compound	symmetry	system	functional	m_e* [mₑ]
SrGdAgTe3	Cmcm	-	ML-r2SCAN+rVV10	0.8
LiYVO4	Fmm2	carriers: electrons	ML-HSE06 with spin-orbit coupling where it matters, over all directions	2.1
BiMnGeO5	C2/c	-	ML-r2SCAN+U	3
C12H8Cl2B4Ni	Fdd2	-	ML-r2SCAN+rVV10	3
PH4LiCrO4	Pna21	-	ML-r2SCAN, without spin-orbit coupling, over all directions	13
Bi4CdS7	P-1	-	ML-r2SCAN+rVV10	0.4
SiBF4·H2O	Pnna	-	ML-r2SCAN	1.9
C12H24N2O6S2V	P1	-	ML-r2SCAN+rVV10	25
Mg2MnH7	R-3c	-	ML-r2SCAN	1.6
KAgIn2Cl8	R-3	-	ML-r2SCAN+rVV10	0.5
Cs3ZnF5	I4/mcm	-	ML-r2SCAN+U	0.5
Y2Lu4W3O18	P21	-	ML-r2SCAN	7
Ca2YTaO6	Pc	-	ML-r2SCAN	1.9
ThAg4S2O2	C2/m	-	ML-r2SCAN+rVV10	0.4
RbLu(SO4)2	P2/c	-	ML-r2SCAN	0.5
Sr3SnS4	C2/c	-	ML-r2SCAN+rVV10	0.4
GdBi3Sb12Te18Se6	Pm	-	ML-r2SCAN+rVV10	0.26
Mg3TiSe5	P-4m2	-	ML-r2SCAN+rVV10	1.9
NaCa2ReO6	P21/c	-	ML-r2SCAN	1.8
Hf6Nb2O17	C2	-	ML-r2SCAN	7
C15H12La6O3Ca	P-1	-	ML-r2SCAN+rVV10	3
defect chalcopyrite HgAl2Te4	-	-	ML-r2SCAN+rVV10	0.25
Mg2Si2AsN3	Ima2	-	ML-HSE06 with spin-orbit coupling where it matters, over all directions	0.4
KBa4Nb3O12	Im-3m	-	ML-r2SCAN	0.8